ML-r2SCAN meta-GGA gives glassy B$_{7}$Fe$_{49}$Ga$_{44}$ (remark: a learned potential made the glass) a per-atom formation energy of 0.07 eV atom⁻¹.

ML-r2SCAN meta-GGA predicts that Ge$_{16}$N$_{7}$Y$_{12}$Zr$_{65}$ glass (remark: a learned potential made the glass) has a per-atom formation energy of -0.46 eV atom⁻¹.

ML-r2SCAN meta-GGA gives amorphous Co61B24Pt7Ga8 (remark: a learned potential made the glass) a per-atom formation energy of -0.03 eV atom⁻¹.

ML-r2SCAN+rVV10 gives K$_{0.29}$Si$_{0.26}$B$_{0.24}$Al$_{0.21}$O$_{1.34}$ glass (remark: a learned potential made the glass) a per-atom formation energy of -2.79 eV atom⁻¹.

ML-r2SCAN+rVV10 gives amorphous Ga73Sr27 oxynitride with 14% N (remark: a learned potential made the glass) a per-atom formation energy of -2.10 eV atom⁻¹.

ML-r2SCAN+rVV10 predicts that K$_{0.43}$Mg$_{0.41}$P$_{0.12}$B$_{0.04}$O$_{0.985}$ glass (remark: a learned potential made the glass) has a per-atom formation energy of -2.53 eV atom⁻¹.

ML-r2SCAN+rVV10 predicts that Sn$_{0.53}$Te$_{0.31}$Zr$_{0.11}$Ga$_{0.05}$O$_{1.975}$ glass (remark: a learned potential made the glass) has a per-atom formation energy of -1.81 eV atom⁻¹.

ML-r2SCAN meta-GGA predicts that B$_{28}$Si$_{58}$Zr$_{14}$ glass (remark: a learned potential made the glass) has a per-atom formation energy of 0.05 eV atom⁻¹.